Machine-learning estimates for materials that may not exist (not simulated directly)

ML-DFT-r2SCAN run on Mg₃Fe₈Ga (R3m, no. 160) finished: predicted band gap = 0.00 eV
ML-r²SCAN with HSE06 band edges run on CaGa2Se4 (Fddd), Ag on Ga's site (remark: further charges may be stable) finished: transition level above valence band (0/-1) = 0.92 eV
ML-DFT-r2SCAN run on La₂Pt₂O₅ (P4₂/m, no. 84) finished: mean electron effective mass = 1.20 m_e
ML-r²SCAN+rVV10 run on Zn35SnS36 (P3m1), (11-20) surface finished: surface energy = 0.60 J/m2
ML-r²SCAN+rVV10 run on Ta2NbSe2S4 (P3m1) finished: predicted band gap = 0.00 eV
ML-HSE06+SOC run on junction between AlSb₀.₂₅P₀.₇₅ and AlSb₀.₃₁₂₅P₀.₆₈₇₅ (substrate: GaSb(001)) (remark: this method failed a lab check) finished: hole barrier from the first layer into the second = -0.04 eV
ML-r²SCAN+rVV10 run on C12H28N12O2 (Pc) finished: hole mass = 7.7 m_e
ML-r²SCAN with HSE06 band edges run on RaAgSeF (P4/nmm), N on Se's site, in the growth that favours it most (remark: further charges may be stable) finished: formation energy with Fermi level in mid gap = 4.72 eV
ML-r²SCAN+rVV10 run on Sr₂YInSe₅ (Cmcm, no. 63) finished: mean electron effective mass = 0.30 m_e
ML-DFT-r2SCAN run on KSc₂Hf₃Be₈O₂ (P-6m2, no. 187) finished: formation energy = -0.90 eV/atom
ML-r²SCAN with HSE06 band edges run on interface between Mo₃P and 4H-SiC(000-1) (remark: this method failed a lab check) finished: electron barrier = 1.38 eV
ML-r²SCAN+rVV10 with HSE06 band edges run on P41212 SiO2(001) on I4/mcm Ba3SiO5(001) finished: valence offset (film less substrate) = -3.94 eV
ML-DFT-HSE06 run on N₇H₄F₂O₂ (P2₁, no. 4) finished: predicted band gap = 4.34 eV
ML-DFT-r2SCAN run on Sc₂InGa₂ (P4/mbm, no. 127) finished: plasma frequency = 3.49 eV
ML-r²SCAN+rVV10 with HSE06 band edges run on 1T'-MoTe₂(001) deposited on InGaO₃(0001) (remark: this method failed a lab check) finished: electron barrier = 0.15 eV
ML-DFT-r2SCAN run on BaCaRh₄ (P2, no. 3), (010) facet finished: surface energy = 1.18 J/m2